Q: What does ML-G0W0 with spin-orbit coupling give for AlGaCaSiN4 (space group No. 144)?
A: The estimated VBM–CBM gap is 5.05 eV.

Task: estimate the ML-DD-r2SCANH with spin-orbit coupling result for Cd5Ca3Se3S5 (space group No. 146).
Answer: estimated VBM–CBM gap 3.19 eV

Q: What does ML-DFT-HSE06 give for HgCd9Mg2S12 (space group No. 11)?
A: The estimated VBM–CBM gap is 2.20 eV.

Q: What does ML-DFT-HSE06 give for Sc10Sn5Te8S12 (space group P212121)?
A: The estimated VBM–CBM gap is 1.00 eV.

Q: What does ML-DFT-HSE06 give for PtRhGe6 (space group C2/m)?
A: The estimated VBM–CBM gap is 0.00 eV.

Task: estimate the ML-DFT-HSE06 result for TaScMn2O6 (space group No. 146).
Answer: estimated VBM–CBM gap 4.34 eV

Task: estimate the ML-DFT-HSE06 result for Na2SrO4Br (space group No. 4).
Answer: estimated VBM–CBM gap 2.32 eV

Task: estimate the ML-DFT-HSE06 result for ordered Na1.5Li0.5ZrO3 (space group No. 12).
Answer: estimated VBM–CBM gap 6.04 eV

Task: estimate the ML-DFT-HSE06 result for Ba6InFeN6 (space group P63/mcm).
Answer: estimated VBM–CBM gap 0.82 eV

Q: What does ML-G0W0 with spin-orbit coupling give for WMgBa2O6 (space group No. 225)?
A: The estimated VBM–CBM gap is 4.83 eV.

Q: What does ML-DFT-HSE06 give for KSrBeO3 (space group No. 2)?
A: The estimated VBM–CBM gap is 4.40 eV.

Q: What does ML-DFT-HSE06 give for VSnMnF6 (space group No. 92)?
A: The estimated VBM–CBM gap is 3.16 eV.

Q: What does ML-DFT-HSE06 give for ordered In0.125Al0.875As (space group No. 17)?
A: The estimated VBM–CBM gap is 2.12 eV.

Q: What does ML-DFT-HSE06 give for CoNaCl3 (space group No. 194)?
A: The estimated VBM–CBM gap is 4.21 eV.

Q: What does ML-DFT-HSE06 give for HgAg7ZrSb7F48 (space group P1)?
A: The estimated VBM–CBM gap is 3.20 eV.

Task: estimate the ML-DFT-HSE06 result for Cu2Ga2Ta2Pa8O29 (space group No. 158).
Answer: estimated VBM–CBM gap 2.64 eV

Task: estimate the ML-DFT-HSE06 result for SrLuMg2OF7 (space group P1).
Answer: estimated VBM–CBM gap 6.64 eV

Q: What does ML-DFT-HSE06 give for PdAcIO6 (space group No. 163)?
A: The estimated VBM–CBM gap is 3.49 eV.

Task: estimate the ML-DFT-HSE06 result for TcPo7O16 (space group No. 198).
Answer: estimated VBM–CBM gap 2.96 eV

Q: What does ML-DFT-HSE06 give for CeLi3O4 (space group No. 139)?
A: The estimated VBM–CBM gap is 2.91 eV.

Task: estimate the ML-DFT-HSE06 result for Ga4In2Te3S3 (space group No. 74).
Answer: estimated VBM–CBM gap 0.89 eV

Q: What does ML-DFT-HSE06 give for MnCe2O6 (space group No. 15)?
A: The estimated VBM–CBM gap is 2.77 eV.

Task: estimate the ML-GW (G₀W₀@r2SCAN) result for TiLi2SeO6 (space group No. 34).
Answer: estimated VBM–CBM gap 4.74 eV

Q: What does ML-GW (G₀W₀@r2SCAN) give for ScSr2SbO6 (space group No. 225)?
A: The estimated VBM–CBM gap is 6.46 eV.

Q: What does ML-DFT-HSE06 give for AgFe2Ba4GeO5 (space group No. 88)?
A: The estimated VBM–CBM gap is 0.66 eV.

Task: estimate the ML-DD-r2SCANH with spin-orbit coupling result for Sn2NaF9 (space group No. 165).
Answer: estimated VBM–CBM gap 10.67 eV

Task: estimate the ML-DFT-HSE06 result for In16La16O47Se (space group No. 5).
Answer: estimated VBM–CBM gap 3.25 eV

Q: What does ML-DFT-HSE06 give for CeCrH2I4 (space group No. 194)?
A: The estimated VBM–CBM gap is 1.96 eV.

Q: What does ML-DFT-HSE06 give for Sc4N3F2 (space group C2/m)?
A: The estimated VBM–CBM gap is 0.00 eV.

Task: estimate the ML-DFT-HSE06 result for WMgSrBaO6 (space group No. 216).
Answer: estimated VBM–CBM gap 4.35 eV

Q: What does ML-DFT-HSE06 give for Rb2Os4H3F21 (space group P-1)?
A: The estimated VBM–CBM gap is 1.88 eV.

Task: estimate the ML-DFT-HSE06 result for SnRbCl2F (space group No. 11).
Answer: estimated VBM–CBM gap 4.10 eV